RaBaMgP2 (Cmc21) by ML-r²SCAN+rVV10 → effective mass of holes 0.68 m_0
Fe2GeO4F2 (Pnma), (043) surface, from the bulk band edges by ML-HSE06 → E_vac − E_VBM 9.26 eV
Pr2NBr2Cl (Ibam) by ML-r²SCAN+rVV10 → effective mass of holes 2.41 m_0
ordered SrTe0.5Se0.5 (110) surface (P4/mmm), from the bulk band edges by ML-HSE06 → E_vac − E_VBM 4.87 eV
Na2SrCl4 (Cmcm) by ML-HSE06 → predicted electronic band gap 6.38 eV
MnNiAs4F16 (P-3) by ML-r²SCAN+U+rVV10 → effective mass of holes 13.8 m_0
Zr2Ga2RuS2O2 (P1) by ML-r²SCAN+U → average linear thermal expansion coefficient at 300 K 8.2 10⁻⁶/K
C10H8N6O4Tl2 (P21/c) by ML-r²SCAN+rVV10 → predicted electronic band gap 2.78 eV
orthorhombic MoO3(100) covered by trigonal Si3N4(10-10) by ML-r²SCAN+rVV10 (remark: this method failed a lab check) → interfacial work of separation 1.21 J/m2
LaAlSn (P63/mmc), Al_Sn + Sn_Al antisite pair, charge: 0 by ML-r2SCAN → ΔE for site exchange of a nearby atom pair 0.54 eV
R-3m B(10-11) on P63/mmc MoTe2(0001), fit 2 by ML-r²SCAN+rVV10 with HSE06 band edges → valence-band offset (B minus MoTe2) 0.28 eV
a-Nb29In5Te66 (at.%) by ML-r²SCAN+rVV10 (remark: a learned potential made the glass) → formation energy per atom -0.28 eV per atom
SrZr0.5Ti0.5O3/CaZrO3 on PrScO3(001) by an ML model of a dielectric-dependent hybrid + SOC (remark: this method failed a lab check) → conduction-band offset (CaZrO3 minus SrZr0.5Ti0.5O3) 1.23 eV
C17H16BrSiO3S (P-1) by ML-r²SCAN+rVV10 → effective mass of holes 8.0 m_0
Ca(111) on V-ended V2AlC(0001) (211 MAX structure) by ML-r²SCAN+rVV10 (remark: this method failed a lab check) → interfacial work of separation 2.27 J/m2
Ca0.5Sr0.5TiO3/BaTiO3 interface, coherently strained to (001)-oriented KNbO3 by an ML model of a dielectric-dependent hybrid + SOC (remark: this method failed a lab check) → conduction-band offset (BaTiO3 minus Sr0.5Ca0.5TiO3) -0.24 eV
Hf2Si on BP(110) by ML-r²SCAN with HSE06 band edges (remark: this method failed a lab check) → n-type Schottky barrier 1.20 eV
barium chromate (112) surface (Cmcm) by ML-r²SCAN+U → surface energy per unit area 0.32 J/m2
BaLaFeO4 (103) surface (I4mm) by ML-r²SCAN+U → surface energy per unit area 1.02 J/m2
SrNi8Bi42Pt7 (102) surface (Pnc2) by ML-r²SCAN+rVV10 → WF 4.17 eV
La2ScZrN4 (P-3m1) by ML-r2SCAN → B_0 173 GPa
ZrGa3 (Pm-3m), (221) surface by ML-r2SCAN → surface energy per unit area 0.86 J/m2
single-layer MoSi2N4 in contact with Ta(110) by ML-r²SCAN+rVV10 with HSE06 band edges (remark: this method failed a lab check) → n-type Schottky barrier 0.61 eV
Sc5P6IrO24 (P1) by ML-r²SCAN+U → E_f -2.93 eV per atom